Estimates, from a fitted model

# ML-estimated static dielectric constant ε_s; ML-estimated room-temperature thermal conductivity [W/m·K]; ML-estimated Hill shear modulus [GPa]; ML-estimated enthalpy of formation [eV/at.]; ML-estimated volume per atom [Å³]
La3Mg4Ti5Nb3O26: 30.0 1.5 70 -3.31 11.9
K₂MoO₃: 9.3 2.9 23.0 -1.98 17.3
LiH₄CVO₃: 5.1 2.1 17.9 -1.27 9.6
I6N7: 6.3 2.3 5.5 0.52 28
GdAl2.7Ga0.3Pb2O8: 17.8 1.8 39.5 -2.75 15.2
AsRe₂O₉ (space group Cmc2₁, No. 36): 8.6 3.4 19.5 -1.52 14.9
Sr₃LaTa₃S₁₂: 28.7 0.70 27.1 -1.70 23
K2Mg3Cr2SiO12: 7.4 2.3 29.8 -2.45 13.8